Estimated by a model fitted to DFT

monoclinic hafnia, silver-copper pair (Ag_Hf–Cu_Hf) by estimated HSE (remark: shallow levels aren't counted) => double acceptor level (1−/2−) below Ec 4.57 eV